Machine-learning estimates for possibly hypothetical materials (not calculations)

Calculations on the RhPTe (100) surface in I4_1/acd, tetragonal with ML-r2SCAN+rVV10 yield an ionisation energy of 5.01 eV. With ML-DFT-r2SCAN, we obtain for Co0.65Mo0.21Zr0.1Mn0.04 metallic glass (remark: a learned potential made the glass; the modulus is about 15% above a fully relaxed glass's) a Young's modulus of 148 GPa.